Predictions of a model fitted to DFT for real and hypothetical materials:

With ML-r2SCAN, we obtain for K14CaSi7Ag16S30 [C2/m] a widest phononic band gap of 103 cm^-1.
Calculations on Ba4Hf3SnO12 [P-1] with ML-r2SCAN yield a widest phononic band gap of 94 cm^-1.
With ML-r2SCAN+U, we obtain for Ba3Ni2O5 [Immm] a widest phononic band gap of 8 cm^-1.
With ML-r2SCAN+rVV10, we obtain for Cu2MgSnTe2Se2 [Fmm2] a widest phononic band gap of 28 cm^-1.
Calculations on MnSn2O2Br2 [C2/m] with ML-r2SCAN+U yield a widest phononic band gap of 53 cm^-1.
Calculations on Ba3GeNb2O9 [P1] with ML-r2SCAN yield a widest phononic band gap of 39 cm^-1.
With ML-r2SCAN+rVV10, we obtain for PdP2S6 [R3] a widest phononic band gap of 103 cm^-1.
With ML-r2SCAN+U, we obtain for BiCoSe(PSe4) [P21/c] a widest phononic band gap of 138 cm^-1.
With ML-r2SCAN, we obtain for Zr6CoZn2 [P-62m] a widest phononic band gap of 3 cm^-1.
Calculations on ZnSi2O5 [Cmcm] with ML-r2SCAN yield a widest phononic band gap of 46 cm^-1.
Calculations on Be2AlSbTe2 [Pmmm] with ML-r2SCAN+rVV10 yield a widest phononic band gap of 121 cm^-1.
With ML-r2SCAN, we obtain for BaAg2P2 [P4/mmm] a widest phononic band gap of 77 cm^-1.
With ML-r2SCAN, we obtain for La2Zr2O7 [P1] a widest phononic band gap of 26 cm^-1.
Calculations on Rh2ZnGa2 [P6_3/mmc] with ML-r2SCAN yield a widest phononic band gap of 2 cm^-1.
Calculations on PrZnSn2Ru3Pt2 [R3] with ML-r2SCAN yield a widest phononic band gap of 6 cm^-1.
Calculations on VCuSe2As2 [P-6m2] with ML-r2SCAN+rVV10 yield a widest phononic band gap of 21 cm^-1.
With ML-r2SCAN+U, we obtain for BaWF5 [C2/c] a widest phononic band gap of 44 cm^-1.
Calculations on NiC4N2Se4O8F12 [P2_1/c] with ML-r2SCAN+rVV10 yield a widest phononic band gap of 186 cm^-1.
With ML-r2SCAN, we obtain for LaY3Cr8Si8 [I4/mmm] a widest phononic band gap of 16 cm^-1.
Calculations on CrFe2Ni [I4/mmm] with ML-r2SCAN yield a widest phononic band gap of 1 cm^-1.
Calculations on Ag2Zn3 [P-3m1] with ML-r2SCAN yield a widest phononic band gap of 3 cm^-1.
With ML-r2SCAN+rVV10, we obtain for HgAsTe2 [R3m] a widest phononic band gap of 16 cm^-1.
With ML-r2SCAN, we obtain for V2Ni2Si [Immm] a widest phononic band gap of 22 cm^-1.
Calculations on Be2SbH [P4/nmm] with ML-r2SCAN+rVV10 yield a widest phononic band gap of 877 cm^-1.
With ML-r2SCAN+U, we obtain for Mg2HfRuO6 [R3] a widest phononic band gap of 46 cm^-1.
Calculations on AgHgPS4 [I4_1/acd] with ML-r2SCAN yield a widest phononic band gap of 102 cm^-1.
Calculations on SrU2S5 [C2] with ML-r2SCAN+rVV10 yield a widest phononic band gap of 17 cm^-1.
With ML-r2SCAN, we obtain for Cu4Ni5Sb5 [I-4] a widest phononic band gap of 6 cm^-1.
Calculations on ZrAs [Pnma] with ML-r2SCAN yield a widest phononic band gap of 5 cm^-1.
Calculations on NaAlF4 [Pc] with ML-r2SCAN yield a widest phononic band gap of 17 cm^-1.
Calculations on Cs3SbSe4 [R3c] with ML-r2SCAN+rVV10 yield a widest phononic band gap of 72 cm^-1.
Calculations on CsMnScSe3 [Cmcm] with ML-r2SCAN+rVV10 yield a widest phononic band gap of 9 cm^-1.